Neural-network predictions for materials that may not exist (not calculations)

1L-SnO/Nb2CS2 interface; ML-r2SCAN+rVV10 with HSE06 band edges (remark: this method failed a lab check); Schottky barrier height for electrons: 3.14 eV
1L-PtS2/Al(110) interface; ML-r2SCAN+rVV10 with HSE06 band edges (remark: this method failed a lab check); Schottky barrier height for electrons: 0.97 eV
monolayer PtSe2 on Tl(0001); ML-r2SCAN+rVV10 with HSE06 band edges (remark: this method failed a lab check); Schottky barrier height for electrons: 0.59 eV
1L-PtS2/NbN(100) interface; ML-r2SCAN+rVV10 with HSE06 band edges (remark: this method failed a lab check); Schottky barrier height for electrons: 0.89 eV
1L-MoSi2N4/Td-MoTe2 interface; ML-r2SCAN+rVV10 with HSE06 band edges (remark: this method failed a lab check); Schottky barrier height for electrons: 1.03 eV
1L-SnS/W(110) interface; ML-r2SCAN+rVV10 with HSE06 band edges (remark: this method failed a lab check); Schottky barrier height for electrons: 0.90 eV
1L-Sb2Te3/Ru(0001) interface; ML-r2SCAN+rVV10 with HSE06 band edges (remark: this method failed a lab check); Schottky barrier height for electrons: -0.26 eV
monolayer ZrS2 on Ir(111); ML-r2SCAN+rVV10 with HSE06 band edges (remark: this method failed a lab check); Schottky barrier height for electrons: 0.67 eV